At the ML-HSE06 with spin–orbit coupling level, the Al₀.₁₂₅Ga₀.₈₇₅Sb–Al₀.₉₃₇₅Ga₀.₀₆₂₅Sb heterointerface on InAs(001) (remark: this method failed a lab check) shows a valence band offset ΔEv (positive if lower in Al₀.₉₃₇₅Ga₀.₀₆₂₅Sb) of 0.36 eV.